Crystal & Space group & Case & Method & Result \\
\hline
Ba2Ir17 & R-3m & (10-11) surface & an ML model of the study of adsorption in HSE06+D4 (starting from r²SCAN+rVV10's structures) & CO adsorption energy (HSE06+D4) -2.9 eV \\
MoOsB$_2$ (10$\bar{1}$0) & #187 & - & ML-RPBE & adsorption energy of CO calculated with the RPBE functional -1.8 eV \\
Fe$_2$CoRu (110) & #225 & - & an ML model of the study of adsorption in HSE06+D4 (starting from r²SCAN's structures) & HSE06+D4 adsorption energy of oxygen -0.8 eV \\
La$_2$Cu$_7$Al (001) & #115 & - & ML-RPBE & E$_{ads}$(O) from RPBE -2.1 eV \\
Cu$_5$In (001) & #12 & - & ML-RPBE & E$_{ads}$(H) from RPBE 0.1 eV \\
PtCuSc$_2$ (102) & #123 & - & ML-DFT (r2SCAN) & energy of adsorption of CO (r²SCAN meta-GGA) -1.8 eV \\
Cu3AgP2Pt4 & P4/mmm & (001) surface & ML-RPBE & adsorption energy of CO calculated with the RPBE functional -0.5 eV \\
SrCu$_2$Ga$_3$ (100) & #63 & - & ML-RPBE & E$_{ads}$(H) from RPBE -0.2 eV \\
Pr$_2$CuGe$_3$ (131) & #69 & - & ML-RPBE & E$_{ads}$(H) from RPBE -0.2 eV \\
Sc$_{18}$Ga$_{22}$Mo$_6$Pt$_3$ (11$\bar{2}$) & #2 & - & ML-DFT (r2SCAN) & energy of adsorption of CH$_3$ (r²SCAN meta-GGA) -0.3 eV \\
Ag2Cr5Mo2N6 & R3m & (11-20) surface & ML-DFT (r2SCAN) & ΔE_H* (r2SCAN) -0.9 eV \\
Mn$_2$Zn$_6$GaAg$_6$ (110) & #89 & - & ML-RPBE & E$_{ads}$(H) from RPBE 0.1 eV \\
VCoGa$_2$ (331) & #225 & - & ML-RPBE & E$_{ads}$(O) from RPBE -0.8 eV \\
Nb4AuAl & Cmmm & (010) surface & ML-DFT (r2SCAN) & energy of adsorption of NH$_3$ (r²SCAN meta-GGA) -1.0 eV \\
MgBi2O & Pmna & (001) surface & ML-RPBE & E$_{ads}$(H) from RPBE 0.3 eV \\
Hf$_3$RhO (021) & #63 & - & ML-RPBE & E$_{ads}$(O) from RPBE -3.2 eV \\